Task: estimate the ML-r2SCAN result for a-Cu-Ti-B (23 at.% Ti and 12 at.% B, balance Cu) (remark: a learned potential made the glass).
Answer: formation energy per atom (E_form) 0.0 eV atom⁻¹

Task: estimate the ML-r2SCAN+rVV10 result for amorphous Fe56Zr41P3 oxide (remark: a learned potential made the glass).
Answer: formation energy per atom (E_form) -2.9 eV atom⁻¹

Task: estimate the ML-r2SCAN+rVV10 result for amorphous Ge54Sb12Sn5Te29 (remark: a learned potential made the glass).
Answer: formation energy per atom (E_form) 0.1 eV atom⁻¹

Task: estimate the ML-r2SCAN+rVV10 result for amorphous Sn83Ga17 oxide (remark: a learned potential made the glass).
Answer: formation energy per atom (E_form) -1.8 eV atom⁻¹

Task: estimate the ML-r2SCAN result for a-W-Mo-Al (34 at.% Mo and 13 at.% Al, balance W) (remark: a learned potential made the glass).
Answer: formation energy per atom (E_form) 0.3 eV atom⁻¹

Q: What does ML-r2SCAN+rVV10 give for melt-quenched amorphous Si31.9Ca8.5Mg2.1O23.6N33.9 (remark: a learned potential made the glass)?
A: The formation energy per atom (E_form) is -1.9 eV atom⁻¹.

Task: estimate the ML-r2SCAN+rVV10 result for melt-quenched amorphous titanium yttrium oxide (Ti0.58Y0.42O1.79) (remark: a learned potential made the glass).
Answer: formation energy per atom (E_form) -3.6 eV atom⁻¹

Q: What does ML-r2SCAN give for a-Co-P-C-B (15 at.% P, 12 at.% C and 8 at.% B, balance Co) (remark: a learned potential made the glass)?
A: The formation energy per atom (E_form) is 0.0 eV atom⁻¹.

Q: What does ML-r2SCAN+rVV10 give for melt-quenched amorphous Zr-Y-O (cation ratio Zr:Y = 85:15) (remark: a learned potential made the glass)?
A: The formation energy per atom (E_form) is -3.7 eV atom⁻¹.

Task: estimate the ML-r2SCAN+rVV10 result for melt-quenched amorphous zinc indium tungsten oxide (Zn0.68In0.23W0.09O1.295) (remark: a learned potential made the glass).
Answer: formation energy per atom (E_form) -1.7 eV atom⁻¹

Q: What does ML-r2SCAN+rVV10 give for amorphous B52W48 oxynitride with 16% N (remark: a learned potential made the glass)?
A: The formation energy per atom (E_form) is -2.1 eV atom⁻¹.

Q: What does ML-r2SCAN+rVV10 give for melt-quenched amorphous Si20.4Al9.3Zr8.9O39.3N22.1 (remark: a learned potential made the glass)?
A: The formation energy per atom (E_form) is -2.4 eV atom⁻¹.

Q: What does ML-r2SCAN+rVV10 give for amorphous Zr52Al26Hf22 oxide (remark: a learned potential made the glass)?
A: The formation energy per atom (E_form) is -3.6 eV atom⁻¹.

Task: estimate the ML-r2SCAN+rVV10 result for melt-quenched amorphous Te-Ag (37 at.% Ag, balance Te) (remark: a learned potential made the glass).
Answer: formation energy per atom (E_form) 0.0 eV atom⁻¹

Q: What does ML-r2SCAN+rVV10 give for melt-quenched amorphous Sb-Te-Ga (29 at.% Te and 12 at.% Ga, balance Sb) (remark: a learned potential made the glass)?
A: The formation energy per atom (E_form) is 0.0 eV atom⁻¹.

Task: estimate the ML-r2SCAN+rVV10 result for melt-quenched amorphous As-S-Sb-Se (22 at.% S, 18 at.% Sb and 12 at.% Se, balance As) (remark: a learned potential made the glass).
Answer: formation energy per atom (E_form) 0.0 eV atom⁻¹